Values estimated by a neural network (not simulated directly)

compound, symmetry, functional, remark, result
Ba2SnBi2TeF4, I-4, ML-r2SCAN, -, imaginary part of the interband dielectric function at 1 eV 3.27
tetragonal Mg2TaPd9, "P4/mmm, #123", ML-r2SCAN, -, B/G ratio 2.65
NbScRh6, P4/mmm, ML-r2SCAN, "probably metallic, and in good metals electrons carry most of the heat", minimum phonon thermal conductivity 1.23 W m⁻¹ K⁻¹
ScCu5Au6, P3m1, ML-r2SCAN, -, unscreened Drude plasma energy 5.36 eV
orthorhombic Sr3P4(110)/tetragonal Sr2TiO4(001), -, ML-r2SCAN+rVV10, -, smallest cross-interface atomic separation 2.37 Å
Na3Ga3W2O12, Ia-3d, ML-r2SCAN+U, -, Young's modulus of elasticity 146 GPa
monoclinic BaBi2S4, "C2/c, #15", ML-r2SCAN, -, strongest infrared line wavenumber 134 cm^-1
tetragonal NdPd2Si2, "I4/mmm, #139", ML-r2SCAN, -, ε_1 at 633 nm -4.5
amorphous Si66H34 at 2.140 g/cm³, -, ML-r2SCAN with HSE06's shift, a learned potential made the glass; this method failed a lab check, index of refraction (n) for 633 nm light 3.63
trigonal Pb3Zn3(TeO6)(NO4)2, "P321, #150", ML-r2SCAN, -, Debye sound velocity v_D 2.11 km/s
tetragonal Sc2Ni15Ge7Rh9, "P4/mmm, #123", ML-r2SCAN, -, daylight transmission at 10 nm thickness 18.6 %
monoclinic HHo(CO3)2, "C2/c, #15", ML-r2SCAN, 4f levels left out, predicted slope of E_g versus the natural logarithm of volume -1.95 eV
hexagonal Na2Ba6Ga2V2O17, "P6_3/mmc, #194", ML-r2SCAN shifted to the HSE06 gap, -, predicted absorption edge offset above E_g 0.245 eV
tetragonal Ni4NbRh5, "P4/mmm, #123", ML-r2SCAN, -, ρ_0 × λ 9.4 ×10⁻¹⁶ Ω m²
orthorhombic RbAuSe, "Pmma, #51", ML-r2SCAN+SOC, -, spin-splitting coefficient α_VB 0.0000 eV Å
orthorhombic HfN3Ga2, "Fmm2, #42", ML-r2SCAN, -, volume 12.1 Å³ per atom